Machine-learning estimates for possibly hypothetical materials (not first-principles results)

ML-r2SCAN run on NbVO5 (P4/n, #85), T/K = 300 finished: volumetric heat capacity at constant volume = 2.3 MJ/(m³ K)
ML-r2SCAN+U+rVV10 run on Cs3In2Cl9 (P63/mmc, #194), T/K = 300 finished: volumetric heat capacity at constant volume = 1.3 MJ/(m³ K)
ML-r2SCAN+U run on beta-dibarium titanate, T/K = 300 finished: volumetric heat capacity at constant volume = 1.9 MJ/(m³ K)
ML-r2SCAN+rVV10 run on GaAsSe4 (I-4, #82), T/K = 300 finished: volumetric heat capacity at constant volume = 1.5 MJ/(m³ K)
ML-r2SCAN+rVV10 run on Rb2Pt3S4 (Fmmm, #69), T/K = 300 finished: volumetric heat capacity at constant volume = 1.5 MJ/(m³ K)
ML-r2SCAN run on GeSi2S6 (C2/c, #15), T/K = 300 finished: volumetric heat capacity at constant volume = 1.5 MJ/(m³ K)
ML-r2SCAN run on TiNbGaBiO7 (P-1, #2), T/K = 300 finished: volumetric heat capacity at constant volume = 2.7 MJ/(m³ K)
ML-r2SCAN run on Hg2W2O7 (P-1, #2), T/K = 300 finished: volumetric heat capacity at constant volume = 2.1 MJ/(m³ K)
ML-r2SCAN+U run on Ba3MnV2O9 (P-3m1, #164), T/K = 300 finished: volumetric heat capacity at constant volume = 2.6 MJ/(m³ K)
ML-r2SCAN+U run on MnScF5 (C2/c, #15), T/K = 300 finished: volumetric heat capacity at constant volume = 2.5 MJ/(m³ K)
ML-r2SCAN+U run on Sr5Nb2O11 (Fm-3m, #225), T/K = 300 finished: volumetric heat capacity at constant volume = 2.2 MJ/(m³ K)
ML-r2SCAN run on CaGe(BiO3)2 (I212121), at 300 K finished: volumetric heat capacity at constant volume = 2.3 MJ/(m³ K)
ML-r2SCAN run on ThV4O12 (Pbcn, #60), T/K = 300 finished: volumetric heat capacity at constant volume = 1.8 MJ/(m³ K)
ML-r2SCAN+U run on RbKUF6 (P-31c), at 300 K finished: volumetric heat capacity at constant volume = 1.8 MJ/(m³ K)
ML-r2SCAN+rVV10 run on TlTmSe2 (R-3m, #166), T/K = 300 finished: volumetric heat capacity at constant volume = 1.5 MJ/(m³ K)
ML-r2SCAN run on Hf2N2Te (P212121, #19), T/K = 300 finished: volumetric heat capacity at constant volume = 1.9 MJ/(m³ K)
ML-r2SCAN+U run on BaSr2TeO6 (P21/c, #14), T/K = 300 finished: volumetric heat capacity at constant volume = 2.1 MJ/(m³ K)
ML-r2SCAN run on Co4GeS8 (F-43m), at 300 K finished: volumetric heat capacity at constant volume = 2.2 MJ/(m³ K)
ML-r2SCAN+rVV10 run on CsKZn3S4 (Fmmm, #69), T/K = 300 finished: volumetric heat capacity at constant volume = 1.6 MJ/(m³ K)
ML-r2SCAN run on Mg8Se7S (F-43m, #216), T/K = 300 finished: volumetric heat capacity at constant volume = 1.5 MJ/(m³ K)
ML-r2SCAN+rVV10 run on La3Ga3TeAs4 (P1), at 300 K finished: volumetric heat capacity at constant volume = 1.5 MJ/(m³ K)
ML-r2SCAN run on CaTi2ZnSnO7 (C2/c), at 300 K finished: volumetric heat capacity at constant volume = 2.5 MJ/(m³ K)
ML-r2SCAN run on SrCaSi14P20 (P1, #1), T/K = 300 finished: volumetric heat capacity at constant volume = 1.6 MJ/(m³ K)
ML-r2SCAN run on LiCuGa2S4 (I-4), at 300 K finished: volumetric heat capacity at constant volume = 1.9 MJ/(m³ K)
ML-r2SCAN+rVV10 run on SrLaLiTe2Se (Cmcm), at 300 K finished: volumetric heat capacity at constant volume = 1.3 MJ/(m³ K)
ML-r2SCAN run on lanthanum silver oxysulfide (LaAgOS) (P4bm, #100), T/K = 300 finished: volumetric heat capacity at constant volume = 1.9 MJ/(m³ K)
ML-r2SCAN+rVV10 run on K3(CO3)2 (P42/n, #86), T/K = 300 finished: volumetric heat capacity at constant volume = 2.0 MJ/(m³ K)
ML-r2SCAN+U run on Bi2FeO5 (P-1, #2), T/K = 300 finished: volumetric heat capacity at constant volume = 2.4 MJ/(m³ K)
ML-r2SCAN run on Ca2YGa5O11 (P-1, #2), T/K = 300 finished: volumetric heat capacity at constant volume = 2.4 MJ/(m³ K)
ML-r2SCAN run on Gd2Si2O5S2 (I4/mmm, #139), T/K = 300 finished: volumetric heat capacity at constant volume = 2.0 MJ/(m³ K)
ML-r2SCAN run on La(SO4)I (P21/c, #14), T/K = 300 finished: volumetric heat capacity at constant volume = 1.7 MJ/(m³ K)
ML-r2SCAN run on Zr3TiTe4O20 (C2/c, #15), T/K = 300 finished: volumetric heat capacity at constant volume = 2.4 MJ/(m³ K)